Estimated by a model fitted to DFT

Crystal & Theory & Remark & Separation work [J/m²] \\
\hline
orthorhombic TiGe$_2$(111)/cubic Ca$_3$BiN(100) & estimated r²SCAN+rVV10 & this method failed a lab check: work of separation & 1.54 \\